Surrogate-model predictions

When orthorhombic SrRuO3(100) on top of orthorhombic Sr2Nb2O7(010) is calculated with estimated r2SCAN+rVV10 (remark: this method failed a lab check: work of separation), the ideal work of separation is 1.87 J/m².

When L12 NbIr3(111) on top of cubic LaPt2(111) is calculated with estimated r2SCAN+rVV10, the ideal work of separation is 3.78 J/m².

When the In(101)/V-terminated V3Si(001) interface is calculated with estimated r2SCAN+rVV10 (remark: this method has passed no lab check, and failed one on pairs that react), the ideal work of separation is 2.42 J/m².

We ran estimated r2SCAN+rVV10 on hexagonal Be(10-10) on top of cubic GaSb(111)A (remark: this method failed a lab check: work of separation) and found that its ideal work of separation is 1.6 J/m².

We ran estimated r2SCAN+rVV10 on Pm-3m BaSnO3(110) on Fm-3m GeTe(110) and found that its ideal work of separation is 1.34 J/m².

We ran estimated r2SCAN+rVV10 on orthorhombic YGe3(010) on top of orthorhombic AlInN2(110) [wurtzite (10-10)] (remark: this method failed a lab check: work of separation) and found that its ideal work of separation is 2.14 J/m².

We ran estimated r2SCAN+rVV10 on tetragonal NbPd3(001) on top of perovskite CaSnO3(010) (remark: this method failed a lab check: work of separation) and found that its ideal work of separation is 3.82 J/m².

We ran estimated r2SCAN+rVV10 on perovskite YCrO3(100) on top of tetragonal Ba4As2O(001) and found that its ideal work of separation is 1.36 J/m².

We ran estimated r2SCAN+rVV10 on fcc Ag(100) on top of cubic SrTiO3(110) (remark: this method failed a lab check: work of separation) and found that its ideal work of separation is 0.8 J/m².

We ran estimated r2SCAN+rVV10 on cubic KZnF3(100) on top of orthorhombic Sb2Se3(100) and found that its ideal work of separation is 0.34 J/m².

When cubic Mo3Si(111) on top of rhombohedral CaSnF6(01-12) is calculated with estimated r2SCAN+rVV10 (remark: this method failed a lab check: work of separation), the ideal work of separation is 1.4 J/m².

When tetragonal Zr2Ni(101) on top of hexagonal Cr2AlC(0001) is calculated with estimated r2SCAN+rVV10, the ideal work of separation is 4.32 J/m².

We ran estimated r2SCAN+rVV10 on P63/mmc Nb4AlC3(0001) on Fm-3m LaH2(111) and found that its ideal work of separation is 2.21 J/m².

When the Sn(100)/Mo-terminated Mo3Si(110) interface is calculated with estimated r2SCAN+rVV10 (remark: this method has passed no lab check, and failed one on pairs that react), the ideal work of separation is 3.09 J/m².

When Cmcm ScGe2(001) on Fm-3m HoS(100) is calculated with estimated r2SCAN+rVV10, the ideal work of separation is 1.42 J/m².

We ran estimated r2SCAN+rVV10 on cubic SrMg(110) on top of D03 LaMg3(110) and found that its ideal work of separation is 1.29 J/m².

When hexagonal AlN(10-10) on top of monoclinic MgV2O6(001) is calculated with estimated r2SCAN+rVV10, the ideal work of separation is 1.65 J/m².

When R32 Ni3S2(01-12) on Fd-3m Mg2GeO4(110) is calculated with estimated r2SCAN+rVV10 (remark: this method failed a lab check: work of separation), the ideal work of separation is 1.74 J/m².

When P21/m MoTe2(001) on P63/mmc Ru(0001) is calculated with estimated r2SCAN+rVV10, the ideal work of separation is 1.84 J/m².

When orthorhombic TiSi(110) on top of sillenite Bi12SiO20(110) is calculated with estimated r2SCAN+rVV10 (remark: this method failed a lab check: work of separation), the ideal work of separation is 1.84 J/m².

We ran estimated r2SCAN+rVV10 on cubic CdS(110) on top of cubic SnF3(100) and found that its ideal work of separation is 0.55 J/m².

When P4/mmm MnAl(001) on I41/amd MoB(001) is calculated with estimated r2SCAN+rVV10, the ideal work of separation is 4.6 J/m².

We ran estimated r2SCAN+rVV10 on hexagonal Cr2AlC(10-10) on top of tetragonal CuInSe2(101) (remark: this method failed a lab check: work of separation) and found that its ideal work of separation is 1.29 J/m².

When P63/mmc Er(10-10) on Pnma BeAl2O4(100) is calculated with estimated r2SCAN+rVV10 (remark: this method failed a lab check: work of separation), the ideal work of separation is 2.64 J/m².

When tetragonal Sn(101) on top of hexagonal Y5Ge3(10-10) is calculated with estimated r2SCAN+rVV10, the ideal work of separation is 2.17 J/m².

We ran estimated r2SCAN+rVV10 on C15 YNi2(110) on top of rhombohedral RbLuSe2(0001) (remark: this method failed a lab check: work of separation) and found that its ideal work of separation is 0.34 J/m².

When hexagonal Pd2Ge(10-10) on top of orthorhombic ZrGe2(001) is calculated with estimated r2SCAN+rVV10, the ideal work of separation is 2.62 J/m².

We ran estimated r2SCAN+rVV10 on hexagonal NbAu2(10-10) on top of orthorhombic AlTaO4(010) (remark: this method failed a lab check: work of separation) and found that its ideal work of separation is 2.53 J/m².

We ran estimated r2SCAN+rVV10 on I4/mcm Hf2Si(101) on R-3m NiBr2(0001) (remark: this method failed a lab check: work of separation) and found that its ideal work of separation is 0.59 J/m².

We ran estimated r2SCAN+rVV10 on Fm-3m Ag(111) on I41/amd Mo2N(100) and found that its ideal work of separation is 2.25 J/m².

When Pm-3m Sr3SnO(110) on P2/c MgWO4(010) is calculated with estimated r2SCAN+rVV10 (remark: this method failed a lab check: work of separation), the ideal work of separation is 0.76 J/m².

When tetragonal Zr3Ge(100) on top of columbite CaNb2O6(100) is calculated with estimated r2SCAN+rVV10 (remark: this method failed a lab check: work of separation), the ideal work of separation is 1.32 J/m².